an ML model of a dielectric-dependent hybrid with spin–orbit coupling predicts that the calcium stannate–lanthanum indate heterointerface on GdScO3(001) (remark: this method failed a lab check) has a valence band offset (CaSnO3 relative to LaInO3) of -1.01 eV.

ML-r2SCAN gives InNa3Te3 (space group No. 14) a directionally averaged lattice thermal conductivity κ_l at 300 K for a monoisotopic composition (Peierls–Boltzmann equation, r2SCAN) of 0.38 W/(m·K).